Surrogate-model predictions

With ML-r²SCAN+rVV10, we obtain for half-Heusler HoNiSb(110) on cubic CuI(110) a W_sep of 1.38 J m⁻². With ML-r²SCAN+rVV10, we obtain for I41/a SrMoO4(001) on I41/amd TiO2(112) a W_sep of 1.3 J m⁻². Calculations on monoclinic Nb2Se3(10-1) on rock-salt CdO(100) with ML-r²SCAN+rVV10 (remark: this method failed a lab check: work of separation) yield a W_sep of 1 J m⁻². Calculations on tetragonal Pd4S(001) on hexagonal V2AlC(0001) with ML-r²SCAN+rVV10 yield a W_sep of 4.99 J m⁻². With ML-r²SCAN+rVV10, we obtain for tetragonal PaAs2(001) on rhombohedral Pd20Te7(01-12) a W_sep of 1.78 J m⁻². With ML-r²SCAN+rVV10, we obtain for orthorhombic Ag3Sn(100) on orthorhombic LaYO3(110) (remark: this method failed a lab check: work of separation) a W_sep of 0.85 J m⁻². With ML-r²SCAN+rVV10, we obtain for I-42d CuAlS2(110) on P-3m1 Mg3Nb6O11(11-20) a W_sep of 1.45 J m⁻². Calculations on orthorhombic Ge2ON2(110) on hexagonal GaN(10-10) with ML-r²SCAN+rVV10 yield a W_sep of 2.58 J m⁻². With ML-r²SCAN+rVV10, we obtain for hexagonal Nb3S4(11-20) on cubic Ge(111) (remark: this method failed a lab check: work of separation) a W_sep of 0.96 J m⁻². With ML-r²SCAN+rVV10, we obtain for R-3 CrI3(0001) on Fm-3m K2S(111) a W_sep of 0.21 J m⁻². Calculations on rhombohedral LaCuO3(01-12) on hexagonal NiSb(10-11) with ML-r²SCAN+rVV10 yield a W_sep of 2.59 J m⁻². Calculations on P63/mmc WS2(0001) on Fm-3m CaS(100) with ML-r²SCAN+rVV10 yield a W_sep of 0.3 J m⁻².